1. Mg3 Pd8 Zr1 (R3m): ML-DFT (r2SCAN) bulk modulus B0 137 GPa